Estimated by a model fitted to DFT

| compound | symmetry | system | method | remark | result |
|---|---|---|---|---|---|
| 4H-SiC | P63mc | F on C's site next to S on C's site | surrogate HSE06 hybrid DFT | - | E$_{bind}$ for p-type limit, E$_F$ = E$_v$ (positive = bound) -2.06 eV |
| HfZrO4 | Pc | Mn migration by the interstitial mechanism, ordered ferroelectric, charge 0 | ML-estimated r2SCAN meta-GGA | - | migration barrier 1.85 eV |
| aluminum nitride (AlN) | - | defect pair of a substitutional manganese impurity at the aluminum site and a substitutional silicon impurity at the aluminum site ($\mathrm{Mn_{Al}}$–$\mathrm{Si_{Al}}$) | ML-HSE06 hybrid DFT | - | E$_{bind}$ for neutral pair from neutral constituents (positive = bound) 3.98 eV |
| monoclinic HfO2 | P21/c | vacancy of O next to interstitial Li | surrogate HSE06 hybrid DFT | - | E$_{bind}$ for ($\mathrm{V_{O}}$-$\mathrm{Li_{i}}$)$^{×}$ formed from $\mathrm{V_{O}}$′ + $\mathrm{Li_{i}}^{•}$ (positive = bound) 1.24 eV |
| anatase TiO$_2$ | - | defect pair of a substitutional gallium impurity at the titanium site and a substitutional nitrogen impurity at the oxygen site ($\mathrm{Ga_{Ti}}$–$\mathrm{N_{O}}$) | ML-predicted HSE06 hybrid DFT | shallow levels aren't counted | (4+/2-) transition level above the valence band 2.32 eV |
| quartz (SiO$_2$) | No. 154 | defect pair of a substitutional gallium impurity at the silicon site and a substitutional strontium impurity at the silicon site ($\mathrm{Ga_{Si}}$–$\mathrm{Sr_{Si}}$) | estimated HSE06 hybrid DFT | shallow levels aren't counted | (1-/2-) double acceptor level above the valence band 3.62 eV |
| wurtzite GaN | P63mc | Li on Ga's site next to Y on Ga's site | estimated HSE06 hybrid DFT | - | E$_{bind}$ for ($\mathrm{Li_{Ga}}$-$\mathrm{Y_{Ga}}$)′′ formed from $\mathrm{Li_{Ga}}$′′ + $\mathrm{Y_{Ga}}^{×}$ (positive = bound) 0.16 eV |
| baddeleyite (ZrO$_2$) | - | defect pair of a substitutional tantalum impurity at the zirconium site and copper at an interstitial site ($\mathrm{Ta_{Zr}}$–$\mathrm{Cu_{i}}$) | ML-estimated HSE06 hybrid DFT | shallow levels aren't counted | (3+/2+) triple donor level below the conduction band 3.1 eV |